ML estimates for possibly hypothetical materials.

Within ML-r2SCAN, the Tb-Pd-Sn compound Tb₂Pd₂Sn (P4/mbm) is found to have an ε2^inter(0.75 eV) of 43.2.
Within ML-r2SCAN, the Zr-Au-In-Ga compound ZrAuInGa (Pmmm) is found to have an ε2^inter(0.75 eV) of 25.0.
Nb₄V₁₂Se₄Br₃F (P2₁/m) was studied in ML-r2SCAN, where its ε2^inter(0.75 eV) equals 28.8.
the titanium chromium boride Ti₃CrB₇ (Cmcm) was studied in ML-r2SCAN, where its ε2^inter(0.75 eV) equals 45.4.
the iron yttrium hafnium arsenide Fe₂YHfAs₄ (P2/m) was studied in ML-r2SCAN+rVV10, where its ε2^inter(0.75 eV) equals 25.3.
the cesium silver lead bromide Cs₃Ag₂PbBr₉ (P3̄m1) was studied in ML-r2SCAN+rVV10, where its ε2^inter(0.75 eV) equals 7.8.
the copper niobium telluride CuNb₂Te₄ (Pm) was studied in ML-r2SCAN, where its ε2^inter(0.75 eV) equals 16.5.
Within ML-r2SCAN, the Ca-Mg-Ir compound CaMg₂Ir₂ (I4/mmm) is found to have an ε2^inter(0.75 eV) of 22.3.
Sc2Ru2CuZn (Ibam) was studied in ML-r2SCAN, where its ε2^inter(0.75 eV) equals 51.1.
the Y-Rh-Zn compound Y₃Rh₄Zn₇ (Cmmm) was studied in ML-r2SCAN, where its ε2^inter(0.75 eV) equals 58.
the Sr-Zr-Cu-Pd compound Sr₂Zr₂Cu₁₂Pd (Pmm2) was studied in ML-r2SCAN, where its ε2^inter(0.75 eV) equals 60.
ScPt2Si3 (C2/m) was studied in ML-r2SCAN, where its ε2^inter(0.75 eV) equals 28.3.
Within ML-r2SCAN, the Ca-Zn-Co-Pt compound Ca₄ZnCo₅Pt₆ (Pc) is found to have an ε2^inter(0.75 eV) of 47.9.
the V-Cr-Ru compound V₂CrRu (P4/mmm) was studied in ML-r2SCAN, where its ε2^inter(0.75 eV) equals 43.4.
the Mg-Pd-Zn compound MgPd₄Zn (C2/m) was studied in ML-r2SCAN, where its ε2^inter(0.75 eV) equals 23.6.
the Mg-Ni-Pd-Pt compound Mg₁₈Ni₈Pd₂Pt₇ (Pmc2₁) was studied in ML-r2SCAN, where its ε2^inter(0.75 eV) equals 54.
Within ML-r2SCAN, the vanadium chromium cobalt germanide V₂CrCo₃Ge₂ (Pn3̄m) is found to have an ε2^inter(0.75 eV) of 22.9.
the Ti-Rh-Ag-Au compound TiRhAgAu (Pmmm) was studied in ML-r2SCAN, where its ε2^inter(0.75 eV) equals 23.8.
CaIn2Sn2 (I4/mmm) was studied in ML-r2SCAN, where its ε2^inter(0.75 eV) equals 22.9.
the Ba-Ru-Al compound BaRuAl₂ (Cmcm) was studied in ML-r2SCAN, where its ε2^inter(0.75 eV) equals 36.7.
BaLaTi₂Co₂Si₄ (P31m) was studied in ML-r2SCAN, where its ε2^inter(0.75 eV) equals 27.9.
Within ML-r2SCAN, the Zr-Ti-Pd-Cu compound ZrTiPdCu (P4mm) is found to have an ε2^inter(0.75 eV) of 37.3.
the Er-Zr-Hg compound ErZr₃Hg₄ (Im3̄m) was studied in ML-r2SCAN, where its ε2^inter(0.75 eV) equals 33.3.
Within ML-r2SCAN, the Zr-Ru-Sn compound Zr₆RuSn₂ (P6̄2m) is found to have an ε2^inter(0.75 eV) of 39.2.